# Surrogate-model predictions for materials that may not exist (not calculations)

* Sc2NdO (space group P4/mbm), (210) surface: ML-r²SCAN E_vac − EF 3.04 eV
* monoclinic Bi (space group C2/m), dilute Ag solute: ML-r2SCAN+rVV10 solution energy relative to the elemental solute 0.72 eV
* bcc Cr, dilute Mn solute: ML-r²SCAN solution energy relative to the elemental solute 0.26 eV
* LaSn3(100) on YF3(010): ML-r2SCAN+rVV10 with HSE06 band edges (remark: this method failed a lab check) n-type Schottky barrier 2.65 eV
* ZnO(000-1) with an Ag3Sn overlayer: ML-r2SCAN with HSE06 band edges (remark: this method failed a lab check) n-type Schottky barrier 0.52 eV
* amorphous SiO2/HfO2 with an oxide layer of Ta, at 3.6×10¹⁴ cations/cm²: ML-r²SCAN (remark: a learned potential made the glass; this method failed a lab check; the HfO2 is largely crystalline) change in threshold voltage -0.220 V
* amorphous Si23.7Zr12Al7.3O6.3N50.7: ML-r2SCAN+rVV10 (remark: a learned potential made the glass) Young's modulus E 197 GPa
* stack with a mixed oxide of europium (75%) and actinium (25%) between amorphous SiO2 and amorphous HfO2: ML-r²SCAN (remark: a learned potential made the glass; this method failed a lab check; the HfO2 is largely crystalline) change in threshold voltage -0.477 V
* orthorhombic CdZn(NH2)F3 (space group Pmn21), (102)-oriented surface: ML-r²SCAN surface formation energy 0.38 J m⁻²
* monoclinic HgAu2HfS4 (space group C2/c): ML-HSEsol static dielectric constant ε0 12.1
* a-Zr0.7Mg0.3O1.7/GaN: ML-r2SCAN with hybrid band edges (remark: a learned potential made the glass; this method failed a lab check) electron injection barrier 1.51 eV
* monoclinic YSi2N3 (space group C2/m), N-on-Si antisite: ML-r2SCAN with HSE06 band edges (remark: further charges may be stable) donor level (+/0) above Ev 0.94 eV
* Sr3Mg7Ti4 (space group Immm), (001) surface: ML-r²SCAN E_vac − EF 2.83 eV
* R-3m Pt3Te4(0001) on I-42d CdSiAs2(110): ML-r2SCAN+rVV10 (remark: this method failed a lab check) interfacial work of separation 0.38 J m⁻²
* tetragonal AgMgCdInS4 (space group I-4): ML-r²SCAN high-frequency dielectric constant ε∞ (r2SCAN) 5.32
* monoclinic Ac10I6N5Cl9 (space group P21), (100)-oriented surface: an ML model of the study of adsorption in HSE06+D4 (starting from r2SCAN+rVV10's structures) E_ads of CO (HSE06+D4) -0.56 eV
* monoclinic Nb6Zn5Pt (space group C2/m): ML-r²SCAN formation enthalpy -0.20 eV per atom
* triclinic C14H11IN2S (space group P-1), (110)-oriented surface: ML-r2SCAN+rVV10 surface formation energy 0.10 J m⁻²
* MgAlCuPd2Au (space group Ama2): ML-r²SCAN plasma frequency ωp 6.39 eV
* rhombohedral Ba2Pd6GaAs (space group R-3m), (02-21)-oriented surface: ML-r²SCAN E_vac − EF 3.42 eV
* tetragonal SrLa5Mg4 (space group P4/mmm): ML-r²SCAN plasma frequency ωp 2.34 eV
* amorphous Al43Na37Si20 oxide: ML-r2SCAN+rVV10 (remark: a learned potential made the glass) energy of formation -2.89 eV per atom
* amorphous SiC0.887 (2.469 g/cm3): ML-r2SCAN+rVV10 (remark: a learned potential made the glass) Young's modulus E 209 GPa
* Ba7Ta8O27 (space group R3m): ML-HSE estimated band gap 4.29 eV
* orthorhombic CaLaNiN (space group Cmcm): ML-GGA-PBEsol bulk modulus B0 74 GPa
* hexagonal Ti2HfN2 (space group P63/m): ML-GGA-PBEsol formation enthalpy -1.58 eV per atom
* orthorhombic TaNiTe5 (space group Cmcm): ML-r2SCAN+rVV10 (remark: without LO-TO splitting) highest Γ-point phonon frequency 235 cm^-1
* monolayer WS2 on IrTe2: ML-r2SCAN+rVV10 with HSE06 band edges (remark: this method failed a lab check) n-type Schottky barrier 1.10 eV
* orthorhombic SnH6C5BrN9O7 (space group Pbam), (111)-oriented surface: ML-r2SCAN+rVV10 surface formation energy 0.25 J m⁻²
* orthorhombic KBaVS4 (space group Pnma): ML-r2SCAN+rVV10 shear modulus μ 13.2 GPa
* amorphous S35Sn65: ML-r2SCAN with HSE06's shift (remark: a learned potential made the glass; this method failed a lab check) estimated optical band gap Eg from the Tauc plot 0.43 eV
* tetragonal Al2InP (space group I-42d), Mg on the Al site: an ML model of the study of a defect (r2SCAN+rVV10, against HSE06's band edges) (remark: further charges may be stable) mid-gap defect formation energy in the most favourable chemical-potential limit 0.88 eV